Within ML-DFT-HSE06, interstitial Tm in Tm2O3 (Pbcn) (remark: further charges may be stable; 4f levels left out) is found to have a transition level above valence band (+1/0) of 5.41 eV.

Within ML-r2SCAN with HSE06's shift, amorphous Sn50Zn26Ga20In4 oxide (remark: a learned potential made the glass; this method failed a lab check) is found to have an estimated Tauc gap of 2.32 eV.

CsAg2VSe2S2 (I-4) was studied in ML-DFT-r2SCAN, where its hole mass equals 0.85 m_e.

CsSeO2Pa (P21/m, #11) was studied in ML-DFT-HSE06, where its estimated band gap equals 3.51 eV.

Pt(001) bonded to Nb-terminated Nb2AlC(0001) was studied in ML-r2SCAN+rVV10 (remark: this method failed a lab check), where its work of separation equals 6.30 J/m².

ZnTe3Pd2S2I2 (C2/m) was studied in ML-DFT-r2SCAN, where its estimated band gap equals 0.39 eV.

Bi(0001) on Ta2O5(100) (B-type pentoxide structure) was studied in ML-r2SCAN+rVV10 with HSE06 band edges, where its electron barrier equals 0.51 eV.

Within ML-DFT-HSE06, substitutional iron on the calcium site (FeCa) in SrCaZnP2 (Cmc21, #36) (remark: further charges may be stable) is found to have a transition level above valence band (+1/0) of 0.18 eV.

Within an ML model of a learned potential, glassy Se-Ge-As (15 at.% Ge and 8 at.% As, balance Se) is found to have a density of 4.02 g/cm³.

Within ML-r2SCAN with HSE06 band edges, substitutional indium on the silicon site (InSi) in Zn2SnSiAs4 (I-4, #82) (remark: further charges may be stable) is found to have a transition level above valence band (0/-1) of 0.01 eV.

LiInGa3Sb3S3 (P21, #4) was studied in ML-DD-RSH-CAM with spin-orbit coupling, where its estimated band gap equals 1.42 eV.

glassy Te-Se-As (20 at.% Se and 16 at.% As, balance Te) was studied in ML-r2SCAN+D3 (remark: a learned potential made the glass), where its formation energy equals 0.09 eV/atom.

Within ML-DFT-r2SCAN, the a-SiO2/a-HfO2 interface with Ti–Y oxide interlayer (cation ratio 75:25) (remark: a learned potential made the glass; this method failed a lab check; the HfO2 is largely crystalline) is found to have a threshold shift of -0.119 V.

Na2Zn3SnP4 (Cm, #8) was studied in ML-DFT-r2SCAN, where its hole mass equals 0.47 m_e.

Lu4Mg3Al6C6N4 (P-31m, #162) was studied in ML-DFT-r2SCAN, where its energy of formation equals -0.83 eV/atom.

monolayer GaSe on TaS2 was studied in ML-r2SCAN+rVV10, where its unrelaxed work of separation equals 0.26 J/m².

the La0.5Bi0.5YO3/SrSnO3 heterojunction on KTa0.5Nb0.5O3(001) was studied in an ML model of a dielectric-dependent hybrid with spin–orbit coupling (remark: this method failed a lab check), where its electron barrier from the first layer into the second equals -1.27 eV.

Within ML-DD-RSH-CAM, substitutional hafnium on the aluminum site (HfAl) in CaAl2O4 (Cmc21, #36) (remark: further charges may be stable) is found to have a transition level above valence band (+1/0) of 7.62 eV.

Within ML-DFT-HSE06, the (10-4) Ca2Fe2O5 surface (P21/c, #14) (from the bulk band edges) is found to have an ionization energy of 5.73 eV.

Al(NO3)2F (Fdd2) was studied in ML-DFT-HSE06, where its estimated band gap equals 5.61 eV.

Within ML-DFT-r2SCAN, the (42-1) surface of Na2CuO2 (C2/m) (from the bulk band edges) is found to have an ionization energy of 3.38 eV.

A dilute Cu solute in W (Im-3m) was studied in ML-DFT-r2SCAN, where its heat of solution from its element equals 1.63 eV.

Within ML-DFT-r2SCAN, NbNi3 on a Si(100) substrate, with interfacial La is found to have an interface energy of -0.07 J/m².

Pr2Co2SiC (Immm) was studied in ML-DFT-r2SCAN, where its mean linear thermal expansion at 300 K equals 7.8 ppm/K.